- amorphous Si-Y-Al-O (cation ratio Si:Y:Al = 70:16:14): ML-r2SCAN with HSE06's shift (remark: a learned potential made the glass; this method failed a lab check) predicted optical band gap (Tauc) 6.64 eV
- Sr7CoNi8Ge14 (P63): ML-r2SCAN plasma energy ħω_p 2.60 eV
- amorphous Se-Si-Sb (14 at.% Si and 11 at.% Sb, balance Se): ML-r2SCAN (remark: a learned potential made the glass) dielectric constant κ (static) 10.2
- trigonal Ga3ScS6 (No. 144), (01-12) surface plane: ML-r2SCAN surface formation energy 0.45 J m⁻²
- cubic Ir (No. 225), dilute Pt solute: ML-r2SCAN solution energy referenced to the solute's elemental chemical potential 0.26 eV
- Ba16Al24O48Se3Mo (F-43m): ML-r2SCAN ΔE_f -3.16 eV/atom
- RbBaAsO4 (Pnma): ML-r2SCAN (remark: without LO-TO splitting) highest-frequency Γ mode without LO–TO splitting 848 1/cm
- orthorhombic TaRu2O6 (No. 65), (130) surface plane: ML-r2SCAN WF 5.40 eV